# A fitted model's guesses for known or invented materials (not calculations)

We ran ML-r²SCAN+rVV10 on Tl3CeSb2S6 (space group C2/m) and found that its predicted minimum direct energy gap is 0.33 eV.